compound & space group & case & theory & solution enthalpy referenced to the pure solute element [eV] \\
\hline
face-centered tetragonal In & - & Fe at infinite dilution & ML-r²SCAN & 1.42 \\
Rh & - & Sn at infinite dilution & ML-r²SCAN & -0.70 \\
Ni & - & In at infinite dilution & ML-r²SCAN & 0.38 \\
Ru & R-3m & Sc at infinite dilution & ML-r2SCAN+rVV10 & -0.26 \\